Machine-learning estimates for known or invented materials:

* Zn3O2Te in P21, Zn vacancy, in the growth that favours it most: ML-r2SCAN with HSE06 band edges (remark: further charges may be stable) formation energy with Fermi level in mid gap 2.05 eV
* BaSrZnP2 in No. 36: ML-r2SCAN meta-GGA electronic permittivity by r2SCAN 8.6
* GaAs$_{1-x}$P$_{x}$ (x = 0.5)/In$_{x}$Al$_{1-x}$As (x = 0.4375) interface, strained to GaAs (110): ML-HSE06 with spin–orbit coupling (remark: this method failed a lab check) electron barrier from the first layer into the second -0.10 eV
* AuPb3 on InP(110): ML-r2SCAN meta-GGA interface energy 0.57 J/m²
* Fe-Zr-Ga-Nb metallic glass (18 at.% Zr, 13 at.% Ga and 6 at.% Nb, balance Fe): ML-r2SCAN meta-GGA (remark: a learned potential made the glass) formation energy 0.00 eV/atom
* CsRb$_{2}$Zn$_{4}$In$_{3}$Hg$_{2}$Te$_{12}$ in No. 4, temperature: 300: ML-r2SCAN meta-GGA mean lattice thermal conductivity with one isotope of each element at 300 K by the Boltzmann equation in r2SCAN 0.35 W/(m K)
* ErSb on 3C-SiC(001): ML-r2SCAN meta-GGA interface energy 2.18 J/m²
* SnWO$_{4}$ in No. 141, neutral point defect $\mathrm{V_{O}}$, oxygen chemical potential at its upper limit: ML-r2SCAN+U formation energy 4.82 eV